Task: estimate the ML-r2SCAN+rVV10 result for monolayer BiOBr on 1T-TaSe2.
Answer: unrelaxed work of separation W_sep 0.23 J m-2

Task: estimate the ML-r2SCAN+rVV10 result for Sb(0001)/1L Sb2Te3.
Answer: unrelaxed work of separation W_sep 0.32 J m-2

Task: estimate the ML-r2SCAN+rVV10 result for Ca2N/1L α-In2Se3 (tetrahedral In down).
Answer: unrelaxed work of separation W_sep 3.06 J m-2

Q: What does ML-r2SCAN+rVV10 give for Nb(110)/1L GeS?
A: The unrelaxed work of separation W_sep is 4.92 J m-2.

Q: What does ML-r2SCAN+rVV10 give for Bi(0001)/1L Bi2Se3?
A: The unrelaxed work of separation W_sep is 0.34 J m-2.

Q: What does ML-r2SCAN+rVV10 give for IrTe2/1L WSe2?
A: The unrelaxed work of separation W_sep is 0.32 J m-2.

Q: What does ML-r2SCAN+rVV10 give for monolayer MoSe2 on Cu(100)?
A: The unrelaxed work of separation W_sep is 0.99 J m-2.

Q: What does ML-r2SCAN+rVV10 give for TaSe2/1L BiOI?
A: The unrelaxed work of separation W_sep is 0.24 J m-2.

Task: estimate the ML-r2SCAN+rVV10 result for TiSe2/1L antimonene.
Answer: unrelaxed work of separation W_sep 0.26 J m-2

Q: What does ML-r2SCAN+rVV10 give for As(0001)/1L GaS?
A: The unrelaxed work of separation W_sep is 0.22 J m-2.

Q: What does ML-r2SCAN+rVV10 give for Sb(0001)/1L MoSSe (Se side down)?
A: The unrelaxed work of separation W_sep is 0.24 J m-2.

Q: What does ML-r2SCAN+rVV10 give for Ta2Se/1L TiS3?
A: The unrelaxed work of separation W_sep is 0.44 J m-2.